Estimates, from a fitted model

Columns: ML-estimated energy gap [electron-volts]; ML-estimated total thermal conductivity [W/(m K)]; ML-estimated formation energy [eV atom⁻¹]; ML-estimated Young's modulus [GPa]
Rb0.3K0.7Cl | 8.22 2.86 -2.26 22
CdNb3(YO3)4 | 1.95 1.68 -3.26 180
Pr2MgGeO6 | 5.03 3.85 -3.19 210
Sn0.5Cs0.5Fe2Se3 | 0.73 1.41 -0.58 34
Cd2Os2S7 | 0.67 3.55 -0.46 90
TlInO2 | 2.38 2.93 -1.37 90
SrGdLu3O7 | 5.45 1.68 -3.73 190
CuAlBr3.92Cl0.08 | 4.32 0.66 -1.15 22
InAs0.13Sb0.87 | 0.13 5.7 -0.16 57
Er0.34Yb0.66VO4 | 3.64 4.26 -3.15 150
KSbP2Te6 (P2_1, #4) | 1.07 0.62 -0.25 21
ZnCo2O3.97S0.03 | 2.08 9.5 -1.52 220
Cu2N0.1O0.9 | 2.33 4.03 -0.50 26
RbAsW2O9 | 3.55 2.01 -2.06 90
V0.6As0.4O2 | 1.19 2.82 -2.05 100
Gd4Si3Te12 | 0.88 0.85 -0.92 44
Na2NbAgS4 | 2.64 1.04 -1.00 23
LiY(TeO3)2 | 3.86 1.47 -2.06 68
RbYCdSe3 | 2.53 1.09 -1.55 41
KSmSe2 (R-3m, #166) | 2.96 2.56 -1.99 58
La1.2Gd0.8PNiO6 | 4.22 2.55 -3.08 160
TaNTe | 0.32 7.3 -0.78 90
K2Hg3(SiS4)2 | 2.87 0.60 -0.79 34
K3Tb2Gd3Te6O21 | 3.63 1.22 -2.32 65